Machine-learning estimates, not calculations

Ti(0001) on Sn-ended Zr2SnC(0001) (211 MAX structure); surrogate r²SCAN+rVV10 (remark: this method has passed no lab check, and failed one on pairs that react); work of separation W$_{sep}$ 3.7 J/m^2
Ta(110)/Pt$_2$Si$_3$(0001); surrogate r²SCAN+rVV10; work of separation W$_{sep}$ 3.9 J/m^2
BAs(110)/Ba$_2$ZrS$_4$(001); surrogate r²SCAN+rVV10; work of separation W$_{sep}$ 0.7 J/m^2
Pnnm In4Te3(010) on F-43m InAs(100); surrogate r²SCAN+rVV10; work of separation W$_{sep}$ 0.4 J/m^2
Mo$_3$B$_2$(110)/RbNdSe$_2$(10$\bar{1}$4); surrogate r²SCAN+rVV10 (remark: this method failed a lab check: work of separation); work of separation W$_{sep}$ 1.6 J/m^2
P6_3/mmc Hf(0001)/Pnma LaCrO3(001) stack; surrogate r²SCAN+rVV10 (remark: this method failed a lab check: work of separation); work of separation W$_{sep}$ 3.9 J/m^2
hexagonal YSi$_2$(11$\bar{2}$0)/MgGeAs$_2$(110); surrogate r²SCAN+rVV10 (remark: this method failed a lab check: work of separation); work of separation W$_{sep}$ 0.9 J/m^2
TiTc(100)/KrF$_2$(101); surrogate r²SCAN+rVV10 (remark: this method failed a lab check: work of separation); work of separation W$_{sep}$ 7.1 J/m^2
LaPd$_3$(110)/CrB(010); surrogate r²SCAN+rVV10; work of separation W$_{sep}$ 3.6 J/m^2
Cu$_2$GeTe$_3$(010)/ZrAl$_3$(101); surrogate r²SCAN+rVV10; work of separation W$_{sep}$ 1.6 J/m^2
I41/amd Sn(110) on I-42d CuBSe2(101); surrogate r²SCAN+rVV10 (remark: this method failed a lab check: work of separation); work of separation W$_{sep}$ 1.1 J/m^2
Rh(111)/Bi$_2$Se$_3$(0001); surrogate r²SCAN+rVV10 (remark: this method failed a lab check: work of separation); work of separation W$_{sep}$ 1.5 J/m^2
TbZn(110)/TiN(100); surrogate r²SCAN+rVV10; work of separation W$_{sep}$ 2 J/m^2
P-3m1 ZrTe2(0001) on Pnma NiSi(001); surrogate r²SCAN+rVV10; work of separation W$_{sep}$ 0.8 J/m^2
Ti$_3$InN(100)/Sn(110); surrogate r²SCAN+rVV10; work of separation W$_{sep}$ 2.4 J/m^2
Ni$_3$C(10$\bar{1}$4)/FePt(101); surrogate r²SCAN+rVV10; work of separation W$_{sep}$ 3.8 J/m^2